Approximate values from a learned model for materials that may not exist

Calculations on Dy₂O₂Te (101) [I4/mmm]/PdF₄ (100) [Fdd2] with ML-r2SCAN+rVV10 with HSE06 band edges (remark: 4f levels left out) yield an Ev(Dy₂O₂Te) - Ev(PdF₄) of 1.81 eV.

Calculations on Pb (001) on ZnF₂ (110) (rutile structure) with ML-r2SCAN+rVV10 (remark: this method failed a lab check) yield a separation work of 0.42 J/m².